Within ML-DFT-r2SCAN, amorphous zirconium silicon hafnium oxynitride (Zr0.59Si0.3Hf0.11O1.479N0.347) (remark: a learned potential made the glass) is found to have a static relative permittivity εr of 18.